Surrogate-model predictions for materials that may not exist.

Calculations on the (0001) face of trigonal Cu5S4 (space group P3m1, #156) with ML-r²SCAN yield a surface formation energy of 0.34 J m-2. With ML-RPBE, we obtain for the (10-11) surface of Ni6AlGe (space group P-6m2) an energy of oxygen adsorption with the revised Perdew–Burke–Ernzerhof (RPBE) functional of -0.10 eV. With ML-r²SCAN, we obtain for the (20-21) face of hexagonal YPd2B (space group P6222, #180) an E_vac − E_F of 3.78 eV. Calculations on the (10-11) surface of K6CoS4 (space group P63mc) (from the bulk band edges) with ML-r2SCAN+rVV10 yield a valence band maximum below the vacuum level of 2.51 eV. Calculations on monoclinic LaBi6AuO12 (space group P21/m, #11) with ML-r2SCAN+rVV10 yield a bulk modulus B of 66 GPa. With ML-r2SCAN+rVV10, we obtain for a-Ge–Ta–O (16.4 at.% Ge, 14.5 at.% Ta and 69.1 at.% O) (remark: a learned potential made the glass) a Young modulus of 71 GPa. With ML-r2SCAN+rVV10, we obtain for a-Al–Zr–Si–O–N (33.4 at.% Al, 7.3 at.% Zr, 5 at.% Si, 13 at.% O and 41.2 at.% N) (remark: a learned potential made the glass) a Young modulus of 202 GPa. With ML-HSE, we obtain for the (01-12) face of trigonal Sr4Tm3Ag3Se9 (space group P3m1, #156) (from the bulk band edges) (remark: 4f levels left out) a valence band maximum below the vacuum level of 3.96 eV.